Estimated by a model fitted to DFT

hexagonal Hf(0001) on a cubic LaBi(100) substrate by ML-estimated r2SCAN+rVV10 -> work of separation per unit area 2 J/m2
monoclinic Cu6Sn5(110) on a hexagonal YSi2(10-11) substrate by ML-estimated r2SCAN+rVV10 -> work of separation per unit area 1.7 J/m2
cubic Pb(110) on a trigonal SrMg2N2(0001) substrate by ML-estimated r2SCAN+rVV10 (remark: this method failed a lab check: work of separation) -> work of separation per unit area 0.7 J/m2
tetragonal Ba4As2O(001) on an orthorhombic Gd3NbO7(010) substrate by ML-estimated r2SCAN+rVV10 -> work of separation per unit area 1.1 J/m2
cubic SrTiO3(100) on a cubic SrF2(110) substrate by ML-estimated r2SCAN+rVV10 -> work of separation per unit area 1.3 J/m2
P42/mnm MoO2(101) on Fm-3m Cu(111) by ML-estimated r2SCAN+rVV10 -> work of separation per unit area 1.8 J/m2
hexagonal Ru(0001) on an orthorhombic CuSe2(001) substrate by ML-estimated r2SCAN+rVV10 -> work of separation per unit area 3 J/m2
cubic ScPt3(111) on a cubic SiC2N4(111) substrate by ML-estimated r2SCAN+rVV10 (remark: this method failed a lab check: work of separation) -> work of separation per unit area 1.6 J/m2
P212121 BaGeO3(001) on R-3m KBiS2(11-20) by ML-estimated r2SCAN+rVV10 -> work of separation per unit area 0.5 J/m2
cubic ZrRu(100) on a rhombohedral CuGaO2(01-12) substrate by ML-estimated r2SCAN+rVV10 (remark: this method failed a lab check: work of separation) -> work of separation per unit area 2.8 J/m2
I41/amd Zr9S2(001) on Pm-3n Mo3Si(100) by ML-estimated r2SCAN+rVV10 -> work of separation per unit area 4.5 J/m2
tetragonal Nb21S8(100) on a hexagonal ScAl3C3(0001) substrate by ML-estimated r2SCAN+rVV10 (remark: this method failed a lab check: work of separation) -> work of separation per unit area 2.8 J/m2
tetragonal YSi2(103) on a hexagonal AuSn(10-11) substrate by ML-estimated r2SCAN+rVV10 -> work of separation per unit area 1.5 J/m2
I41md NbAs(001) on Pm-3m YbPd(110) by ML-estimated r2SCAN+rVV10 -> work of separation per unit area 2.7 J/m2
monoclinic TaSb2(001) on a hexagonal Co(0001) substrate by ML-estimated r2SCAN+rVV10 -> work of separation per unit area 3.7 J/m2
Pm-3m RuAl(100) on Fm-3m RbH(110) by ML-estimated r2SCAN+rVV10 (remark: this method failed a lab check: work of separation) -> work of separation per unit area 1.6 J/m2